Estimated by a model fitted to DFT

rhombohedral LaAlO3(10-14) with a M'-type GdTaO4(001) overlayer; estimated r²SCAN+rVV10; ideal work of separation (W_sep): 1.7 J/m2
P63/mmc Zr(10-11) on P-4m2 AlInAs2(100) [zincblende (110)]; estimated r²SCAN+rVV10 (remark: this method failed a lab check: work of separation); ideal work of separation (W_sep): 2.5 J/m2